Formula  Functional  Remark  Work of separation [J/m²]
Pm-3m TlBr(110) on P4/nmm PrSF(001)  ML-r²SCAN+rVV10  this method failed a lab check  0.54
TiSi2-type RuAl₂(111) grown on monoclinic LaTaO₄(100)  ML-r²SCAN+rVV10  this method failed a lab check  1.37